Estimates, from a fitted model

# ML-estimated thermal conductivity [W/(m K)]; ML-estimated bulk modulus [GPa]
NbSe1.7S0.3 is 3.8 50
Li2YbYF8 is 2.9 79
NVFe2 is 15 210
Ag3Pb2I7 is 0.24 14
Rb2DyCl5 (Pnma) is 0.79 17
Re6Te21PbS is 1.1 35
ZrS1.4Se0.6 is 6.1 38
K2In2AgSb3 is 1.0 26
Te3Y2 is 1.7 39
LiHoSe2 is 2.3 44
Cd0.96Ga0.04Te is 3.4 41
NaGaSe2 is 1.6 31
Ag8GeO6 is 1.0 80
KTl2Br3 is 0.40 16
Hg0.61Mn0.39Te is 0.71 35
Ba0.7La0.001F2.3 is 1.4 50
NdTiClO2 is 2.9 80
Sb0.64Bi0.36SI (Pnma) is 0.70 22
TlSe0.2S0.8 is 0.45 27
MnIn6Se10S is 1.3 39
Ti2Bi2S2O5 is 1.5 100
ordered Zn2Si0.25Sn0.75 is 23 61
Co2Ag3Bi3Te5O9 is 4.2 65
NaBaAs is 1.4 34
Li3ScAlSbP2 is 2.9 53
MnAl2Ag2Bi2Te8 is 0.57 32
MgGeP2 is 21 71
SbSe3Tl3 is 0.32 19
TbGaO3 is 5.7 190
PtBr2 is 3.8 19
Cr2InN3 is 9 210
Sc5Co2Si4 is 4.3 110